Surrogate-model predictions:

Task: estimate the ML model of a dielectric-dependent hybrid + SOC result for the β-Ga2O3/β-(AlxGa1−x)2O3 (x = 0.75) heterojunction, strained to β-Al1.25In0.5Ga0.25O3 (−201) (remark: this method failed a lab check).
Answer: conduction band offset (second layer relative to the first layer) 1.19 eV

Q: What does ML-r2SCAN+rVV10 give for tetragonal CdGeAs2 (101) covered by cubic Au (110) (remark: this method failed a lab check)?
A: The ideal work of separation (W_sep) is 1.47 J/m².